Surrogate-model predictions

[estimated HSE06] 3C-SiC, Ti atom at an interstitial site carrying total charge +1: activation energy for migration = 2.4 eV